Surrogate-model predictions for real and hypothetical materials (not calculations).

[ML-r²SCAN+rVV10] Fe3RuTe8 in C2/m: permittivity at 633 nm (ε2) = 18.7